# Output of a DFT surrogate for known or invented materials

Calculations on V18SnMo8Ir6Au3 (#160) with ML-DFT-r2SCAN yield a mean sound speed of 3.37 km/s.
Calculations on ZnMnSbO6 (#163) with ML-r2SCAN+U yield a mean sound speed of 3.17 km/s.
With ML-DFT-r2SCAN, we obtain for CsRb7Bi8B8O28 (#4) a mean sound speed of 2.04 km/s.
With ML-DFT-r2SCAN, we obtain for La6CrGe3Au7 (#166) a mean sound speed of 1.92 km/s.
Calculations on HfRhMg2 (Pmmn) with ML-DFT-r2SCAN yield a mean sound speed of 2.56 km/s.
With ML-DFT-r2SCAN, we obtain for CoNiPd5 intermetallic (#87) a mean sound speed of 2.71 km/s.
Calculations on Ca2Pd2Pb intermetallic (#127) with ML-DFT-r2SCAN yield a mean sound speed of 2.04 km/s.
With ML-r2SCAN+rVV10, we obtain for C14H14N2Na2O5 (#7) a mean sound speed of 2.58 km/s.